Learned estimates of DFT results for possibly hypothetical materials:

formula; symmetry; functional; hole Frohlich coupling
Ba₉Co₂Bi₃P₅; Pnma; ML-r²SCAN+rVV10 and r²SCAN; 1.5
cubic K₂Sn₂O₃; -; ML-r²SCAN; 1.0
Ba₂(PO₄)I; P2₁/c; ML-r²SCAN; 8
Ba12Ca3Hf2Fe6O28; Cc; ML-r²SCAN; 9
Er₃Ni₃Sb₄; I4̄3d; ML-r²SCAN; 0.6
Sr₂(AsO₄)I; P2₁/c; ML-r²SCAN; 8
Cs₄Ca₂Ge₃Te₂Se₈; Pmma; ML-r²SCAN+rVV10 and r²SCAN; 3
Cd₃ZnS₄; P4̄3m; ML-r²SCAN; 1.3
AlMoSbO₆; P3̄1c; ML-r²SCAN; 3
Lu2Ti3As2O12; C2/c; ML-r²SCAN; 5
RaCa(CO₃)₂; Fdd2; ML-r²SCAN; 10
Li₄Bi₂O₅; P1̄; ML-r²SCAN; 4
Ca₃SeO₆; R3̄; ML-r²SCAN; 6
ZnIn₂Se₄; I4̄2m; ML-r²SCAN+rVV10 and r²SCAN; 0.9
RbBa₂GaSe₄; Pnma; ML-r²SCAN+rVV10 and r²SCAN; 4
Bi(TeO4)F; C2/m; ML-r²SCAN; 5